Note: every value here is a machine-learned estimate of the named method's result; none was calculated or measured. Some random noise has been added.

If you need the bulk-to-interface transfer energy (dopant energy at the best interface site minus that in the semiconductor) for an interface between triiron silicide and SiGe(110) containing an extra hafnium atom between lattice sites (remark: an idealized interface), ML-r2SCAN gives -2.86 eV.
System: the P_Si substitutional defect in the interfacial region of titanium (hcp)/silicon(100) (remark: an idealized interface); functional: ML-r2SCAN; segregation energy per atom (most stable interface position minus a position inside the semiconductor): -1.5 eV.
Density functional theory with ML-r2SCAN puts the interface segregation energy for the hydrogen interstitial at the interface of ruthenium on silicon(111) (remark: an idealized interface) at about -1.42 eV.
With exchange and correlation described by ML-r2SCAN, the energy of segregation (dopant at the optimal interface site minus dopant in the semiconductor) for an interface between hafnium silicate and silicon(100) containing interstitial tantalum (remark: an idealized interface; a learned potential made the glass) is about 0.7 eV.
The ML-r2SCAN result for the interface segregation energy (lowest-energy interface site minus semiconductor bulk site) of TaRh₃ (relaxed from COD 1537859) on silicon(110) with interstitial carbon at the interface (remark: an idealized interface) is -2.4 eV.
ML-r2SCAN interfacial dopant segregation energy for the Sc_i defect at the junction of europium disilicide and silicon(110) (remark: an idealized interface): about -3.6 eV.
System: one germanium atom in place of a host Si atom in the interfacial region of Hf₃Ge₂/silicon(100) (remark: an idealized interface); functional: ML-r2SCAN; segregation energy (minimum dopant energy over interface sites minus its energy within the semiconductor): -0.2 eV.
If you need the dopant segregation energy (best interface site relative to the semiconductor interior, negative if the interface is preferred) for an extra zinc atom between lattice sites at the interface between TiPt₃ and silicon(110) (remark: an idealized interface), ML-r2SCAN gives about -2.42 eV.
Within ML-r2SCAN, the solute segregation energy (energy with the dopant at its preferred interface site less that with it in the semiconductor) for a single tantalum interstitial where Hf₅Ge₃ (Mn5Si3 type) meets SiGe(100) (remark: an idealized interface) comes to -2.4 eV.
In ML-r2SCAN, the segregation energy (minimum dopant energy over interface sites minus its energy within the semiconductor) associated with the AuGa/SiGe(100) interface with boron on a host lattice site (remark: an idealized interface) is -0.30 eV.
Entry for lithium on SiGe(100) with interstitial titanium at the interface (remark: an idealized interface): ML-r2SCAN interfacial dopant segregation energy = -0.5 eV.
The ML-r2SCAN number for the segregation energy (energy change on moving the dopant from inside the semiconductor to its most stable interface site) of germanium on the Si sublattice sitting between the nickel monoboride (relaxed from COD 9008947) film and the silicon(110) surface (remark: an idealized interface) is 0.19 eV.
ML-r2SCAN | a substitutional carbon atom at the interface of Y₅Ge₃ (Mn5Si3 type) on germanium(111) (remark: an idealized interface) | best-site segregation energy (interface minus semiconductor interior) | -0.9 eV
When tellurium on the Si sublattice at the plane of contact between hafnium titanate and silicon(100) (remark: an idealized interface; a learned potential made the glass) is treated with ML-r2SCAN, the segregation energy (minimum dopant energy over interface sites minus its energy within the semiconductor) is -1.14 eV.
